ML-r2SCAN gives NiPt3Al6 [I-4c2] (remark: probably metallic, and in good metals electrons carry most of the heat) a κ_ph,min of 0.90 W/m-K. ML-r2SCAN predicts that Mn5Sn3 [P63/mcm] (remark: probably metallic, and in good metals electrons carry most of the heat) has a κ_ph,min of 0.705 W/m-K. ML-r2SCAN predicts that La2HfMg3Sc2Fe3 [C2/m] (remark: probably metallic, and in good metals electrons carry most of the heat) has a κ_ph,min of 0.552 W/m-K. ML-r2SCAN gives YbRhTl [P-62m] (remark: probably metallic, and in good metals electrons carry most of the heat) a κ_ph,min of 0.442 W/m-K. ML-r2SCAN gives Cs4CdSb2 [R-3m] a κ_ph,min of 0.200 W/m-K. ML-r2SCAN predicts that Sr2ScCd2Hg4F19 [I-4m2] has a κ_ph,min of 0.763 W/m-K. ML-r2SCAN gives BaRh2RuO6 [R3] a κ_ph,min of 1.13 W/m-K. ML-r2SCAN gives Tb6Ce5Re9B15Ir4 [I-4m2] (remark: probably metallic, and in good metals electrons carry most of the heat) a κ_ph,min of 0.95 W/m-K.